Sc2MnCo9 [P4/mmm] by ML-r²SCAN -> formation enthalpy -0.04 eV per atom
As6SiSrTe6 [P1], Fr replacing Sr by ML-r²SCAN with HSE06 band edges (remark: further charges may be stable) -> (0/-) thermodynamic transition level above the valence band edge 0.15 eV
NiSe4Zr2 [P4mm] by ML-r²SCAN+rVV10, from the Fermi surface -> average unscreened plasma frequency 0.99 eV
Cu2PaRbS4 [C2/m], vacancy on the Pa sublattice, in the growth environment that most promotes this defect by ML-r²SCAN with HSE06 band edges (remark: further charges may be stable) -> formation energy (E_F = E_g/2) 2.14 eV
Chevrel-phase Mo3S4 by ML-r²SCAN -> average linear thermal expansion coefficient at 300 K 9.4 10⁻⁶/K
Hg0.25Cd0.75Te/Hg0.375Cd0.625Se0.5625Te0.4375 on CdTe(001) by ML-HSE06 with spin–orbit coupling (remark: this method failed a lab check) -> electron barrier from Hg0.25Cd0.75Te into Hg0.375Cd0.625Se0.5625Te0.4375 -0.49 eV
a-Si0.62Zn0.38O1.62 by ML-r²SCAN+rVV10 (remark: a learned potential made the glass) -> density 3.14 g/cm³
a-Ge0.53H0.22N0.13O0.12 (density 2.040 g/cm³) by ML-r²SCAN+rVV10 (remark: a learned potential made the glass) -> Young modulus 71 GPa